Surrogate-model predictions

At the estimated r2SCAN+rVV10 level, P63mc CdS(10-10) on Immm Sr2PdO3(001) shows an interfacial work of separation of 0.73 J/m². According to estimated r2SCAN+rVV10, scandium diboride (10−11) covered by bismuth (0001) (remark: this method has passed no lab check, and failed one on pairs that react) has an interfacial work of separation of 1.21 J/m². At the estimated r2SCAN+rVV10 level, cubic YPt3 (111) grown on rhombohedral antimony (0001) shows an interfacial work of separation of 1.67 J/m². According to estimated r2SCAN+rVV10, cubic tantalum nitride (100) grown on monoclinic tantalum triselenide (10-1) has an interfacial work of separation of 0.97 J/m². At the estimated r2SCAN+rVV10 level, tetragonal strontium tungstate (001) grown on rock-salt holmium nitride (100) shows an interfacial work of separation of 0.76 J/m². At the estimated r2SCAN+rVV10 level, tetragonal Nb4O5 (201) grown on trigonal nickel ditelluride (0001) shows an interfacial work of separation of 1.43 J/m². At the estimated r2SCAN+rVV10 level, cubic titanium carbide (100) grown on orthorhombic YGe3 (010) shows an interfacial work of separation of 2.28 J/m². According to estimated r2SCAN+rVV10, I4/mcm TiSb2(110) on Ibam SiS2(100) (remark: this method failed a lab check: work of separation) has an interfacial work of separation of 0.39 J/m². At the estimated r2SCAN+rVV10 level, hafnium disilicide (111) covered by sodium (110) (remark: this method has passed no lab check, and failed one on pairs that react) shows an interfacial work of separation of 1.24 J/m². At the estimated r2SCAN+rVV10 level, cubic silver chloride (100) grown on rhombohedral RbLuO2 (0001) shows an interfacial work of separation of 0.45 J/m². According to estimated r2SCAN+rVV10, cubic titanium carbide (100) grown on hexagonal Ru2B3 (10-11) has an interfacial work of separation of 3.26 J/m². At the estimated r2SCAN+rVV10 level, orthorhombic iridium monosilicide (101) grown on cubic sodium fluoride (100) (remark: this method failed a lab check: work of separation) shows an interfacial work of separation of 0.52 J/m².